Learned estimates of DFT results:

Compound, Space group, System, Theory, Remark, Predicted gap at face [eV]
monoclinic GaSF, No. 10, (110) slab, ML-r2SCAN, -, 3.0
rhombohedral Sr2TeS, No. 160, (11-20) slab, ML-r2SCAN+rVV10, -, 2.0
orthorhombic Ag2MnO3, No. 29, (110) slab, ML-r2SCAN, -, 0.4
cubic Sm4Gd6C10N20O5, No. 198, (100) slab, ML-r2SCAN, 4f levels left out, 3.0
monoclinic Mg2Ti3O8, No. 12, (111) slab, ML-r2SCAN, -, 2.9
orthorhombic Ba3TaP3O, No. 62, (001) slab, ML-r2SCAN+rVV10, -, 1.4
monoclinic Rb2YBiSe4, No. 9, (010) slab, ML-r2SCAN+rVV10, -, 1.7
tetragonal Al2SbAs, No. 122, (102) slab, ML-r2SCAN+rVV10, -, 1.1
trigonal SrSiTeO6, No. 149, (11-22) slab, ML-r2SCAN, -, 2.4
KH4F5, I41/a, (001) surface, ML-r2SCAN, -, 7.4
monoclinic tantalum oxynitride (TaON), No. 14, (001) slab, ML-r2SCAN, -, 2.2
Sr3Sn4P6, P21/c, (010) surface, ML-r2SCAN, -, 0.8